formula; space group; system; method; ionisation energy [eV]
trigonal LiYZnAs2 (11-20) surface; P3m1, no. 156; -; ML-r2SCAN+rVV10; 4.21
orthorhombic SnAs (111) surface; Pbca, no. 61; -; ML-r2SCAN; 4.89
tetragonal La2Mn2O3Te2 (103) surface; I4/mmm, no. 139; -; ML-r2SCAN; 3.68
Li2Ga2TiSiO8; P2221; (210) surface; ML-r2SCAN; 6.74
tetragonal MgMoO4 (100) surface; I4_1/amd, no. 141; -; ML-r2SCAN; 8.22
trigonal Rb2Ca2Ge2O7 (10-10) surface; P-31m, no. 162; -; ML-r2SCAN; 4.15
orthorhombic CuGa2PN4 (010) surface; Pmn2_1, no. 31; -; ML-r2SCAN; 4.96
orthorhombic FeCoO3 (100) surface; Pbcn, no. 60; -; ML-r2SCAN; 5.61
triclinic C8H7CuIN3 (010) surface; P-1, no. 2; -; ML-r2SCAN+rVV10; 4.56
tetragonal SiTe2 (101) surface; I4_1/acd, no. 142; -; ML-r2SCAN; 5.38
Cs6Mn2Cd2HgI16; P21; (001) surface; ML-r2SCAN+rVV10; 5.61
monoclinic Y2TeSeS (20-1) surface; C2/m, no. 12; -; ML-r2SCAN+rVV10; 5.83